Estimates, from a fitted model

For each compound: ML-estimated enthalpy of formation [eV/atom]; ML-estimated heat conductivity [W/(m K)]; ML-estimated linear thermal expansion coefficient [10⁻⁶/K]
Rb2PdCl4, -1.65, 1.1, 43.7
MoBr6, -0.53, 1.1, 34.8
Si3Ir2, -0.60, 23, 8.3
La3YSb4, -1.32, 2.2, 11.1
RuGe2, -0.27, 6.1, 10.5
Sr2PbS4, -1.48, 1.0, 15.0
AlTi4, -0.19, 9, 9.8
FeCoPb2O6, -1.26, 2.8, 9.8
Dy4TmPO10, -3.72, 1.9, 8.6
Al3Co4Sn13, -0.16, 19, 15.9
La4SnO7, -3.34, 1.7, 10.6
MoAl2, -0.29, 9, 9.8
CsMgF3, -3.56, 2.3, 25.9
ZnC, 0.25, 10, 11.8
orthorhombic NdTlO3 (Pnma), -2.30, 2.3, 10.2
Cu3PO4, -1.40, 2.0, 12.4